SrCu(MoO4)2 (space group #12); ML-r²SCAN+U; zero-point energy correction: 67.0 meV atom⁻¹
Ag2Ga2Se3S (space group #5); ML-r²SCAN+rVV10; zero-point energy correction: 28.7 meV atom⁻¹
SrCuIn5 (space group Cm); ML-r²SCAN; zero-point energy correction: 17.7 meV atom⁻¹
BaRaSbO6 (space group #8); ML-r²SCAN; zero-point energy correction: 55.5 meV atom⁻¹
Mg2Bi2Se3S2 (space group P-3m1); ML-r²SCAN+rVV10; zero-point energy correction: 27.5 meV atom⁻¹
B6AsP5 (space group #21); ML-r²SCAN+rVV10; zero-point energy correction: 97 meV atom⁻¹
Sb10S3 (space group #166); ML-r²SCAN+rVV10; zero-point energy correction: 21.5 meV atom⁻¹
Hf3SnO8 (space group #3); ML-r²SCAN; zero-point energy correction: 67.4 meV atom⁻¹
MgGeMn4Se8 (space group #216); ML-r²SCAN; zero-point energy correction: 26.7 meV atom⁻¹
TaAl3Sb2O12 (space group #4); ML-r²SCAN+U; zero-point energy correction: 83 meV atom⁻¹
NpTe3 (space group #63); ML-r²SCAN+rVV10; zero-point energy correction: 17.3 meV atom⁻¹
RbNaCoMnSe3 (space group C2/c); ML-r²SCAN; zero-point energy correction: 24.2 meV atom⁻¹
ScPuO4 (space group #166); ML-r²SCAN+U; zero-point energy correction: 63.8 meV atom⁻¹
Rb4PbI6 (space group Pbam); ML-r²SCAN+rVV10; zero-point energy correction: 12.1 meV atom⁻¹
Ca3Ge2O7 (space group #14); ML-r²SCAN; zero-point energy correction: 66.4 meV atom⁻¹
Y3CuO5 (space group #148); ML-r²SCAN; zero-point energy correction: 56.3 meV atom⁻¹